Surrogate-model predictions

compound, space group, case, method, migration barrier [eV]
SiC, #216, "diffusion of silicon-site magnesium via silicon vacancies, 3C, charge state +2", estimated r²SCAN, 5.3
Si3N4, #176, "diffusion of interstitial magnesium, β-phase, charge state 0", ML-r²SCAN, 0.35